Surrogate-model predictions

| crystal | symmetry | case | method | remark | result |
|---|---|---|---|---|---|
| silicon | - | interstitial Ni next to interstitial Ni | surrogate HSE06 | - | pair binding energy for a Fermi level at the valence band's top 0.12 eV |
| α-quartz SiO2 | - | -1 state of interstitial Cu | ML-HSE06 | - | rate-limiting migration barrier 0.19 eV |
| zinc-blende SiGe | - | nearest-neighbor pair of a H interstitial and In replacing a Ge atom, an ordered alloy | surrogate HSE06 | - | neutral complex dissociation energy 1.52 eV |
| zircon-type HfSiO4 | - | nearest-neighbour pair of one P atom in place of a host Si atom and Ga substituting for Si | ML-estimated HSE06 | - | binding energy (Fermi level at the conduction band's bottom) -1.41 eV |
| litharge-type SnO | - | Be replacing a Sn atom paired with an I_O substitution | ML-estimated HSE06 | shallow levels aren't counted | 0/-1 charge-state transition energy above the VBM 0.38 eV |
| monoclinic ZrO2 | - | Ca at a site normally held by Zr as a nearest neighbour of a single P atom replacing Zr | ML-predicted HSE06 | - | binding energy when E_F lies at the conduction band's bottom -0.48 eV |
| monoclinic Ga2O3 | - | one P atom in place of a host Ga atom and Fe occupying one Ga site on neighbouring sites | estimated HSE06 | - | association energy for Fe_Ga(-1) + P_Ga(+2) → Fe_Ga–P_Ga(+1) 1.01 eV |
| 3C-SiC | F-43m | O_C-S_C pair | ML-HSE06 | shallow levels aren't counted | energy of the +2/+1 transition above the valence band top 2.18 eV |
| h-BN | P63/mmc | B_N-Ni_i pair | ML-HSE06 | - | defect-pair binding energy for B_N(-2) + Ni_i(0) → B_N–Ni_i(-2) 1.63 eV |
| zinc-blende GaP | - | Sc_Ga-Cl_i pair | estimated HSE06 | shallow levels aren't counted | transition level for 0/-1 relative to the VBM 1.13 eV |
| diamond | - | Cl_i-Cl_i complex | ML-predicted HSE06 | shallow levels aren't counted | transition level above valence band (0/-1) 4.77 eV |
| wurtzite GaN | - | As on N's site next to Ni on Ga's site | ML-HSE06 | - | binding energy (positive if they attract) (As_N(0) + Ni_Ga(-1) → As_N–Ni_Ga(-1)) 0.41 eV |
| germanium | - | Sb_Ge-Cl_i complex | ML-predicted HSE06 | - | reaction energy gain for Sb_Ge(+1) + Cl_i(0) + e⁻ → Sb_Ge–Cl_i(0) 0.34 eV |
| rutile TiO2 | - | Al on Ti's site next to Na on Ti's site | estimated HSE06 | - | binding energy (positive if they attract) (Al_Ti(0) + Na_Ti(-1) → Al_Ti–Na_Ti(-1)) 0.6 eV |
| wurtzite BeO | - | complex of Mg on the Be site and substitutional N on the O sublattice | surrogate HSE06 | shallow levels aren't counted | ε(+1/0) referenced to the valence band edge 1.61 eV |
| rhombohedral LiTaO3 | - | W on interstitial sites [+1] | surrogate HSE06 | - | migration barrier 2.11 eV |
| hexagonal La2O3 | - | Li at an interstitial site next to an extra Mn atom between lattice sites | surrogate HSE06 | - | binding energy (positive if they attract) (Li_i(+1) + Mn_i(+4) → Li_i–Mn_i(+5)) -0.3 eV |
| zinc-blende AlAs | - | S_As-V_Al pair | ML-HSE06 | - | complex binding energy for total charge -2 1.73 eV |
| B4 ZnO | - | Ti on the Zn sublattice and substitutional Na on the Zn site on neighbouring sites | ML-estimated HSE06 | - | equilibrium binding energy at the valence band's top 1.13 eV |
| wurtzite AlN | P63mc | first-neighbour pair formed by O at a site normally held by N and the Ta_Al substitutional defect | ML-predicted HSE06 | shallow levels aren't counted | ε(-1/-2) above the valence band maximum 5.51 eV |
| corundum (Al2O3) | - | Zr_Al substitution beside Fe at an Al site | ML-estimated HSE06 | - | fixed-charge binding energy for Fe_Al(+1) + Zr_Al(+1) → Fe_Al–Zr_Al(+2) -0.17 eV |
| rutile SnO2 | - | Si substituting for O beside Ca in place of one Sn atom | ML-predicted HSE06 | shallow levels aren't counted | +2/0 thermodynamic level below the CBM 0.44 eV |
| Y2O3 | Ia-3 | interstitial N atom in the -1 charge state, bixbyite | ML-r2SCAN | - | energy barrier for diffusion (excluding formation) 1.45 eV |
| rutile GeO2 | - | Cr interstitial with charge +4 | ML-predicted r2SCAN | - | long-range migration barrier 1.43 eV |
| BAs | - | Cu on the B site paired with a B vacancy in the -2 charge state, zinc-blende | estimated r2SCAN | - | migration barrier 3.38 eV |
| 2H-WS2 | - | one F atom in place of a host S atom in the first coordination shell of the Cu_W substitutional defect | estimated HSE06 | - | binding energy for Cu_W(-1) + F_S(+1) → Cu_W–F_S(0) 1.53 eV |
| zinc-blende InP | - | Ru in interstitial configuration [+1] | surrogate r2SCAN | - | migration barrier 0.81 eV |
| ZnS | F-43m | Al_int [-1], zinc-blende | estimated r2SCAN | - | hopping barrier for long-range diffusion 0.99 eV |
| HfO2 | Pca21 | complex of the V_Hf defect and P substituting for Hf at nearest-neighbour separation | ML-HSE06 | - | binding energy of the pair in charge state -3 1.79 eV |
| Y3Al5O12 | - | interstitially diffusing Ge with charge +4, garnet | surrogate HSE06 | - | migration enthalpy 1.5 eV |
| orthorhombic Si2N2O | - | P occupying one O site in the first coordination shell of a single Be atom replacing Si | ML-HSE06 | shallow levels aren't counted | transition level below conduction band (+1/0) 4.4 eV |
| rhombohedral perovskite LaAlO3 | - | Se on O's site next to W on La's site | ML-predicted HSE06 | shallow levels aren't counted | ε(0/-1) − E_V 4.66 eV |